Surrogate-model predictions

Task: estimate the ML-estimated r2SCAN+rVV10 result for a film of tetragonal Hf2Si(211) on rhombohedral RbSmS2(0001) (remark: this method failed a lab check: work of separation).
Answer: separation work 0.32 J m⁻²

Task: estimate the ML-estimated r2SCAN+rVV10 result for P63/mmc Zn(0001) on P6/mmm HfB2(0001).
Answer: separation work 3.51 J m⁻²

Task: estimate the ML-estimated r2SCAN+rVV10 result for a film of cubic TmAu(110) on orthorhombic TiGe2(010).
Answer: separation work 2.25 J m⁻²

Task: estimate the ML-estimated r2SCAN+rVV10 result for Pmn21 WTe2(001) on Im-3m V(111).
Answer: separation work 2.12 J m⁻²